Estimates, from a fitted model

# ML-estimated volume per atom [Å³]
Sr2C4N6O7 = 12.56
CuNa10C4S2IN2 = 20.0
LiCa2CBr3N2 = 21.0
V3KS2O12 = 12.85
Bi2Cr3Nd4CaO16 = 13.49
MoFe3S2O10 [P212121] = 13.08
Ho2SiMnO6 = 11.57
V2AlInNaHO9 = 11.88
K2GeH6 = 14.04
Yb2AgRh2 = 19.09
C5Rb8O3N4 [P32] = 23.6
Y5As3 [Pnma] = 24.7
Sr3IrRu2O9 = 12.35
Pb3Ga2Mn3O12 = 12.68
Au5In5Mg2 = 20.6
Ca4AgB3O9 [Ama2] = 12.25